These calculated values have been blurred a little, so none is exact

approximate HSE06 predicts that an Al–Al defect pair (AlHf–AlHf) in monoclinic HfO₂ (space group P2₁/c, No. 14) has a (0/2-) thermodynamic transition level above the valence band edge of 1.98 eV.